Pr4NSe3Cl3 (P63mc) by ML-DFT-r2SCAN (remark: without LO-TO splitting) => highest zone-center phonon 488 cm-1
monoclinic HfZrO4(001) [ferroelectric hafnia (100)] on a trigonal SiO2(10-10) substrate by ML-r²SCAN+rVV10 with HSE06 band edges => valence offset (film less substrate) 0.95 eV
Pm-3m Ti3AlC(100) on P-3m1 CaZn2As2(0001) by ML-r²SCAN+rVV10 with HSE06 band edges (remark: this method failed a lab check) => electron barrier 0.55 eV
triclinic Ga2FeSeS3 (P1, triclinic), zirconium-for-iron substitution (Zr_{Fe}) by ML-DFT-HSE06 (remark: further charges may be stable) => transition level above valence band (+1/0) 1.76 eV